- Li₀.₄₆Si₀.₄₂Ge₀.₁₂O₁.₃₁ glass: ML-r²SCAN+rVV10 (remark: a learned potential made the glass) mass density ρm 2.70 g/cm³
- YInS₃ [R3m]: ML-r²SCAN+rVV10 compression modulus 38.7 GPa
- RbCu3Se2 [C2], (100) surface, from the bulk band edges: ML-r2SCAN ionization potential 3.51 eV
- cadmium monosulfide [R3m], V_S: ML-DD-RSH-CAM (remark: further charges may be stable) (0/-) defect level above the top of the valence band 3.04 eV